Estimated by a model fitted to DFT

According to ML-HSE, Ag on Si's site next to interstitial Si in diamond cubic Si in Fd-3m has a binding energy of the complex for EF at the VBM (energy released on pairing) of 2.28 eV. At the ML-predicted HSE level, Crᵢ–Y_{Zr} in monoclinic zirconium(IV) oxide in No. 14 shows a binding energy of the complex for neutral pair from neutral constituents (energy released on pairing) of 3.87 eV. At the surrogate HSE level, P_{Ga}–Ga_{N} in gallium mononitride shows a binding energy of the complex for Ga_{N}⁺ + P_{Ga}²⁺ → (Ga_{N}–P_{Ga})³⁺ (energy released on pairing) of 0.16 eV. According to surrogate HSE, Feᵢ–Hf_{Al} in aluminium nitride has a binding energy of the complex for EF at the CBM (energy released on pairing) of 1.08 eV. At the estimated HSE level, Be on Al's site next to Ge on Al's site in α-Al2O3 in R-3c shows a binding energy of the complex for EF at the VBM (energy released on pairing) of -0.49 eV. According to ML-HSE, Zr_{Hf}–Nb_{Hf} in monoclinic hafnium(IV) oxide in No. 14 has a binding energy of the complex for neutral pair from neutral constituents (energy released on pairing) of 0 eV. According to estimated HSE, a vanadium-for-silicon substitution next to a gallium-for-silicon substitution in 4H-carborundum has a binding energy of the complex for Ga_{Si}⁻ + vanadium_{Si}⁺ → (Ga_{Si}–vanadium_{Si})⁰ (energy released on pairing) of 0.61 eV.